Machine-learning estimates, not calculations

## Pm-3m MgPd(100) on P6222 NbGe2(0001)
ML-predicted r2SCAN+rVV10 results
work of separation: 3.03 J/m²

## I41/amd Sn(100) on Fd-3m Co3O4(110)
ML-predicted r2SCAN+rVV10 results
remark: this method failed a lab check: work of separation
work of separation: 1.78 J/m²